These calculated values have been blurred a little, so none is exact

At the approximate HSE06 level, the N_O-V_Al pair in α-Al2O3 (R-3c) (remark: N_O–v_Al can rearrange into a lower defect; v_Al can rearrange into a lower defect) shows a binding energy of the neutral pair of 3.76 eV. According to approximate HSE06, a C_N substitution paired with C substituting for N in wurtzite AlN has a stabilization energy of the pair in C_N(-1) + C_N(-1) → C_N–C_N(-2) of -0.75 eV. At the approximate HSE06 level, Ga atom at an interstitial site in the +3 charge state in BeO (wurtzite) shows a kinetic barrier to long-range diffusion (within the (0 0 1) plane) of 1.92 eV. According to approximate HSE06, the Na_Zn-Zn_i complex in wurtzite ZnO (P63mc) (remark: Na_Zn–Zn_i(+1) has rearranged away from the named sites; a level of Na_Zn may be missing) has a complex binding energy with E_F at mid-gap of 2.34 eV. According to approximate HSE06, substitutional Li on the Ga sublattice beside Fe in place of one Ga atom in β-Ga2O3 (C2/m) has a transition level above valence band (+1/0) of 0.14 eV. At the approximate HSE06 level, the C_O-V_O complex in monoclinic HfO2 (P21/c) (remark: C_O–v_O(+6) may not be converged) shows a ε(+6/+4) referenced to the valence band edge of 2.33 eV. At the approximate HSE06 level, W occupying one Hf site immediately neighbouring interstitial H in Hf0.5Zr0.5O2 in hafnia's polar orthorhombic form, with Hf and Zr in alternate (001) planes shows a thermodynamic +1/0 level above the valence band of 4.04 eV. At the approximate HSE06 level, Sb substituting for Si adjacent to the In-on-Si substitution in diamond cubic Si (Fd-3m) shows a reaction energy gain for In_Si(-1) + Sb_Si(+1) → In_Si–Sb_Si(0) of 1.08 eV. At the approximate HSE06 level, the 1NN complex of Ga at a site normally held by Mg with Ti on the Mg sublattice in B1 MgO shows a binding energy (positive if they attract) (Ga_Mg(+1) + Ti_Mg(+2) → Ga_Mg–Ti_Mg(+3)) of -1.03 eV. According to approximate HSE06, the C_Ga-Cd_Ga complex in wurtzite GaN has a ε(+1/0) − E_V of 0.84 eV. At the approximate HSE06 level, a vacancy left by a missing Zn atom in the first coordination shell of Mg substituting for Zn in crystalline InGaZnO4, with Ga and Zn ordered in rows shows a pair binding energy at total charge -2 of 0.15 eV. According to approximate HSE06, a single B atom replacing Si next to Y substituting for Hf in hafnon, HfSiO4 has a binding energy (attraction positive) for B_Si(+1) + Y_Hf(-1) → B_Si–Y_Hf(0) of 0.88 eV. At the approximate HSE06 level, a Mg atom occupying a Sc site next to Mg in place of one Sc atom in cubic Sc2O3 (Ia-3) (remark: the host may rearrange around Mg_Sc–Mg_Sc(+2); the host may rearrange around Mg_Sc(+1)) shows a pair binding energy at total charge +2 of 0.49 eV. At the approximate HSE06 level, the first-neighbour pair formed by interstitial N and the N_i defect in 4H-SiC (remark: N_i can rearrange into a lower defect) shows a pair binding energy (N_i(0) + N_i(0) → N_i–N_i(0)) of 2.2 eV. According to approximate r2SCAN, H_i^-1 in zinc-blende GaAs has a diffusion barrier (in all three dimensions) of 1.27 eV. According to approximate r2SCAN, N on O moving with a neighbouring V_O in charge state +1 in SiO2 (P3221) (α-quartz) (remark: r2SCAN's barrier changed by -0.33 eV from the smaller supercell to the larger, so it may not be converged in the cell's size; In r2SCAN a form with the empty site further from the guest, or the host further rearranged, lies up to 1.1 eV below the lowest compact form; The r2SCAN search in 72 sites also met a path whose top is at only about 3.4 eV) has a long-range migration barrier (in all three dimensions) of 4.32 eV.